Estimates from a network trained on simulations for known or invented materials (not first-principles results):

Calculations on TbCu₂Zn₁₀ in C2/m, monoclinic with ML-r2SCAN yield an interband ε2 (2 eV) of 19.

Calculations on Y2Sc2Ag5Pd13Pt6 in R-3m with ML-r2SCAN yield an interband ε2 (2 eV) of 20.

Calculations on La24Zn2Cu4Ni2Rh in P1 with ML-r2SCAN yield an interband ε2 (2 eV) of 21.

Calculations on Ir₃Ga₄Ge₃ in Im-3m, cubic with ML-r2SCAN yield an interband ε2 (2 eV) of 12.

Calculations on Zr2GaGe in Amm2 with ML-r2SCAN yield an interband ε2 (2 eV) of 18.

With ML-r2SCAN, we obtain for SrBa2Zn4 in I4/mmm an interband ε2 (2 eV) of 9.

With ML-r2SCAN, we obtain for ZrCu5Zn7 in Imm2 an interband ε2 (2 eV) of 13.

With ML-r2SCAN, we obtain for Sr2YPd7Bi3 in I-4m2 an interband ε2 (2 eV) of 16.

Calculations on Y₁₂Sc₃MnPt₅Au in P2₁/m, monoclinic with ML-r2SCAN yield an interband ε2 (2 eV) of 15.

Calculations on Y6As3PS2 in C2/m with ML-r2SCAN yield an interband ε2 (2 eV) of 2.1.

With ML-r2SCAN, we obtain for Sc₄MgAgAl₂ in R-3m, rhombohedral an interband ε2 (2 eV) of 20.

With ML-r2SCAN, we obtain for Ba2Ni5Ge3 in P2/c an interband ε2 (2 eV) of 13.

With ML-r2SCAN, we obtain for Ca₃Si₂Ni₂Ge₂ in P-6m2, hexagonal an interband ε2 (2 eV) of 12.

With ML-r2SCAN, we obtain for Sr₅Ga₅Sb in P-6m2, hexagonal an interband ε2 (2 eV) of 22.

With ML-r2SCAN, we obtain for SmTe₂B₂C in I4/mmm, tetragonal an interband ε2 (2 eV) of 5.6.

Calculations on Sr3Y2Si3 in R-3m with ML-r2SCAN yield an interband ε2 (2 eV) of 15.